# Values estimated by a neural network for materials that may not exist (not simulated directly)

film of half-Heusler NbFeSb(110) on tetragonal Ca3BN3(110)
functional: ML-r2SCAN+rVV10 with HSE06 band edges
valence offset (film less substrate): 0.45 eV

film of cubic NaF(100) on tetragonal AlInAs2(112) [zincblende (110)]
functional: ML-r2SCAN+rVV10 with HSE06 band edges
valence offset (film less substrate): -5.11 eV